Estimates, from a fitted model

For each compound: ML-estimated lattice constant c [Angstrom]; ML-estimated Debye temperature θ_D [kelvin]
MgCeN2 (P63/mmc): 10.41, 491
SrGeF6 (R-3m): 7.11, 329